Estimates for ideal, clean interfaces

Within ML-r²SCAN+rVV10, the Pd13Te3(100)/Ni3Se2(10-11) interface is found to have a work of separation of 1.94 J/m².
the rhombohedral Al2O3(01-12)/SrWO4(101) interface was studied in ML-r²SCAN+rVV10, where its work of separation equals 0.8 J/m².
the Ag(100)/HfB12(100) interface was studied in ML-r²SCAN+rVV10, where its work of separation equals 2.12 J/m².
Fm-3m LaS(100) on I4/mmm Na4OI2(001) was studied in ML-r²SCAN+rVV10 (remark: this method failed a lab check: work of separation), where its work of separation equals 0.28 J/m².
the Zr5Si3(0001)/YGa2(11-20) interface was studied in ML-r²SCAN+rVV10, where its work of separation equals 2.86 J/m².
Within ML-r²SCAN+rVV10, the monoclinic MoO2(010)/Sn(100) interface is found to have a work of separation of 0.65 J/m².
Within ML-r²SCAN+rVV10, the ScAl3(110)/Nb2C(100) interface is found to have a work of separation of 3.62 J/m².
the Ni3S2(10-11)/CoCr2O4(100) interface was studied in ML-r²SCAN+rVV10 (remark: this method failed a lab check: work of separation), where its work of separation equals 1.39 J/m².
the NaF(100)/Rb2SnCl6(100) interface was studied in ML-r²SCAN+rVV10, where its work of separation equals 0.17 J/m².
Within ML-r²SCAN+rVV10, the ZrRh3(100)/RbF(100) interface (remark: this method failed a lab check: work of separation) is found to have a work of separation of 0.97 J/m².
the Nb6C5(110)/ZnSe(111)B interface was studied in ML-r²SCAN+rVV10 (remark: this method failed a lab check: work of separation), where its work of separation equals 2.02 J/m².
Within ML-r²SCAN+rVV10, the HoTe(100)/ZrRu(100) interface is found to have a work of separation of 2.6 J/m².
Within ML-r²SCAN+rVV10, the CaAg(010)/WSi2(001) interface is found to have a work of separation of 2.02 J/m².
Within ML-r²SCAN+rVV10, Pm-3n Nb3Au(100) on I4/m Hf5Te4(110) is found to have a work of separation of 2.09 J/m².
the LaSe(100)/Ba2CaWO6(110) interface was studied in ML-r²SCAN+rVV10 (remark: this method failed a lab check: work of separation), where its work of separation equals 1.73 J/m².
Within ML-r²SCAN+rVV10, I41md NbP(103) on Fm-3m YH2(111) is found to have a work of separation of 2.02 J/m².
Cmc21 Ag5SbS4(110) on P-3m1 SrMg2As2(0001) was studied in ML-r²SCAN+rVV10, where its work of separation equals 0.66 J/m².
the Nb2Se(001)/NdCd(100) interface was studied in ML-r²SCAN+rVV10, where its work of separation equals 1.91 J/m².
Within ML-r²SCAN+rVV10, P4/nmm Ta2Se(001) on Fm-3m Pt(111) is found to have a work of separation of 1.51 J/m².
Within ML-r²SCAN+rVV10, the tetragonal YSi2(001)/AgCl(100) interface (remark: this method failed a lab check: work of separation) is found to have a work of separation of 1.15 J/m².
Within ML-r²SCAN+rVV10, the V2MoO8(010)/GaP(110) interface is found to have a work of separation of 1.31 J/m².
Within ML-r²SCAN+rVV10, the ZrGe(010)/SrGeO3(11-1) interface (remark: this method failed a lab check: work of separation) is found to have a work of separation of 1.51 J/m².
Within ML-r²SCAN+rVV10, the AuSn(0001)/AlP(110) interface (remark: this method failed a lab check: work of separation) is found to have a work of separation of 1.3 J/m².
Within ML-r²SCAN+rVV10, the YAg(110)/Mo3Ga(110) interface is found to have a work of separation of 3.2 J/m².